Surrogate-model predictions

Within surrogate r²SCAN+rVV10, bcc Mo(100)/hexagonal Si3N4(10-10) (remark: this method failed a lab check: work of separation) is found to have an ideal work of separation of 3.36 J/m².